Surrogate-model predictions

| Formula | Functional | Remark | Work of separation [J/m^2] |
|---|---|---|---|
| ThIr5 (0001) deposited on ScB12 (111) | ML-r2SCAN+rVV10 | - | 6.47 |
| Nb (111) deposited on Ho (10-11) | ML-r2SCAN+rVV10 | - | 3.29 |
| P63mc ZnS(0001)B on R-3m Sb2Te2Se(0001) | ML-r2SCAN+rVV10 | - | 0.25 |
| tetragonal YSi2 (001) deposited on Cu3TaS4 (110) | ML-r2SCAN+rVV10 | this method failed a lab check: work of separation | 0.94 |
| Sr2PdO3 (001) deposited on HoN (100) | ML-r2SCAN+rVV10 | - | 1.3 |
| Cu15Si4 (110) deposited on KI (110) | ML-r2SCAN+rVV10 | this method failed a lab check: work of separation | 0.62 |
| TiSe (10-10) deposited on Ga4GeO8 (001) | ML-r2SCAN+rVV10 | this method failed a lab check: work of separation | 1.18 |
| Sc5Ge3 (10-10) deposited on MgAl2O4 (110) | ML-r2SCAN+rVV10 | this method failed a lab check: work of separation | 2.5 |
| Fd-3m LaRh2(110) on Pnma YF3(010) | ML-r2SCAN+rVV10 | this method failed a lab check: work of separation | 0.73 |
| ZnWO4 (010) deposited on CaSb2O6 (11-20) | ML-r2SCAN+rVV10 | - | 1.39 |
| film of Ce (001) on IrSi (011) | ML-r2SCAN+rVV10 | this method has passed no lab check, and failed one on pairs that react | 3.73 |
| Fe2O3 (0001) deposited on Ca2Si (100) | ML-r2SCAN+rVV10 | - | 3.21 |
| Sc2C (01-11) deposited on FeAl6 (001) | ML-r2SCAN+rVV10 | - | 2.48 |
| Pm-3m LaPb3(110) on Pa-3 PdAs2(110) | ML-r2SCAN+rVV10 | - | 1.77 |
| Fm-3m TiN(100) on Cmcm TaB(010) | ML-r2SCAN+rVV10 | - | 2.8 |
| I4/mmm TiGa3(112) on I4/m Hf5Te4(110) | ML-r2SCAN+rVV10 | - | 1.49 |
| Fm-3m LaTe(100) on Pnma HfSi(001) | ML-r2SCAN+rVV10 | - | 1.32 |
| film of La (001) on baddeleyite-type HfO2 (−111) | ML-r2SCAN+rVV10 | this method failed a lab check: a work of adhesion's change between two substrates | 1.55 |
| BeS (111)A deposited on CaZn2As2 (0001) | ML-r2SCAN+rVV10 | - | 0.6 |
| Ce(111) on NbC(001) (rock salt structure) | ML-r2SCAN+rVV10 | this method has passed no lab check, and failed one on pairs that react | 2.5 |
| AlB2-type YSi2 (10-11) deposited on Zr3Si (110) | ML-r2SCAN+rVV10 | - | 3.24 |
| ScVO4 (110) deposited on NiWO4 (120) | ML-r2SCAN+rVV10 | - | 1.21 |
| film of CuZn (110) on RuB2 (210) | ML-r2SCAN+rVV10 | this method has passed no lab check, and failed one on pairs that react | 2.94 |
| monoclinic Ga2O3 (100) deposited on cubic SrZrO3 (110) | ML-r2SCAN+rVV10 | - | 1.24 |
| Co2Al9 (001) deposited on cubic GeTe (100) | ML-r2SCAN+rVV10 | this method failed a lab check: work of separation | 1.53 |
| ScRh3 (100) deposited on Po (100) | ML-r2SCAN+rVV10 | - | 2.3 |
| NdCd (100) deposited on Ti8C5 (01-12) | ML-r2SCAN+rVV10 | - | 2.22 |
| TmAu (110) deposited on Y3Al5O12 (110) | ML-r2SCAN+rVV10 | this method failed a lab check: work of separation | 2.17 |
| AgLaOS (001) deposited on PdS (001) | ML-r2SCAN+rVV10 | - | 1.52 |
| P6/mmm ScB2(11-20) on P-3m1 Ag2F(01-11) | ML-r2SCAN+rVV10 | - | 2.65 |
| PbBi2S4 (001) deposited on Cu2S (101) | ML-r2SCAN+rVV10 | - | 0.84 |
| Sr2B2O5 (001) deposited on AlSb (110) | ML-r2SCAN+rVV10 | - | 0.68 |